Surrogate-model predictions for known or invented materials (not simulated directly)

crystal & method & remark & work of separation [J/m²] \\
\hline
CaS (100)/hexagonal MoS2 (0001) stack & ML-r2SCAN+rVV10 & this method failed a lab check & 0.3 \\
NaCl (100)/AlGaN2 (010) [wurtzite (10-10)] stack & ML-r2SCAN+rVV10 & this method failed a lab check & 0.6 \\
SrTe (100)/Zn3P2 (001) stack & ML-r2SCAN+rVV10 & this method failed a lab check & 0.6 \\
tetragonal YSi2 (001)/Si (100) stack & ML-r2SCAN+rVV10 & this method failed a lab check & 2.1 \\
Fm-3m Ni(111) on P63/mmc Zn(0001) & ML-r2SCAN+rVV10 & this method failed a lab check & 3.0 \\
PdCoO2 (01-15)/Fe3Si (100) stack & ML-r2SCAN+rVV10 & this method failed a lab check & 3.6 \\
TaC (100)/La2O2Te (101) stack, coincidence cell 2 & ML-r2SCAN+rVV10 & this method failed a lab check & 0.7 \\
Mo3Ga (100)/MnAl (001) stack & ML-r2SCAN+rVV10 & this method failed a lab check & 4.1 \\